Surrogate-model predictions

bixbyite Y2O3, Y vacancy paired with an extra, interstitial Mn atom
functional: surrogate HSE06
binding energy (positive if they attract) (between neutral defects): 7.31 eV

germanium, V_Ge defect next to one Te atom in place of a host Ge atom
functional: surrogate HSE06
remark: shallow levels aren't counted
transition level above valence band (+1/0): 0.02 eV

zinc-blende InP, Cu_int in the +2 charge state
functional: ML-r2SCAN
migration barrier: 0.71 eV

Y3Al5O12 in Ia-3d, N migration by the interstitial mechanism, garnet, charge -3
functional: ML-predicted HSE06
energy barrier for diffusion (excluding formation): 1.39 eV